ML-r2SCAN+rVV10 with HSE06 band edges gives the RbIO<sub>3</sub> (11-20)/MgO<sub>2</sub>H<sub>2</sub> (0001) interface a valence-band offset (RbIO<sub>3</sub> minus MgO<sub>2</sub>H<sub>2</sub>) of -0.32 eV.
ML-r2SCAN+rVV10 with HSE06 band edges predicts that Fm-3m Rb2O(100) on Pnnm OsAs2(101) has a valence-band offset (Rb<sub>2</sub>O minus OsAs<sub>2</sub>) of -0.02 eV.
ML-r2SCAN+rVV10 with HSE06 band edges predicts that the AlNbO<sub>4</sub> (001)/CaGe<sub>2</sub>O<sub>5</sub> (10-1) interface has a valence-band offset (AlNbO<sub>4</sub> minus CaGe<sub>2</sub>O<sub>5</sub>) of -0.42 eV.
ML-r2SCAN+rVV10 with HSE06 band edges predicts that the ZnCl<sub>2</sub> (010)/Ta<sub>3</sub>N<sub>5</sub> (110) interface has a valence-band offset (ZnCl<sub>2</sub> minus Ta<sub>3</sub>N<sub>5</sub>) of -1.70 eV.
ML-r2SCAN+rVV10 with HSE06 band edges predicts that the AlAs (100)/K<sub>2</sub>Te (111) interface, coincidence cell 2 has a valence-band offset (AlAs minus K<sub>2</sub>Te) of 0.79 eV.
ML-r2SCAN+rVV10 with HSE06 band edges gives the Sr<sub>3</sub>BiN (100)/MgF<sub>2</sub> (110) interface a valence-band offset (Sr<sub>3</sub>BiN minus MgF<sub>2</sub>) of 7.04 eV.
ML-r2SCAN+rVV10 with HSE06 band edges gives the AgBr (110)/SrNb<sub>2</sub>O<sub>6</sub> (010) interface a valence-band offset (AgBr minus SrNb<sub>2</sub>O<sub>6</sub>) of 1.92 eV.
ML-r2SCAN+rVV10 with HSE06 band edges predicts that I4/mmm Cs2HgO2(001) on F-43m SiC(110) has a valence-band offset (Cs<sub>2</sub>HgO<sub>2</sub> minus SiC) of 1.08 eV.